Cu$_{2}$ZnGeSe$_{4}$(101) (I-42m)/CaMg$_{2}$As$_{2}$(0001) (P-3m1) heterostructure by ML-r²SCAN+rVV10 with HSE06 band edges → valence offset (film less substrate) -0.37 eV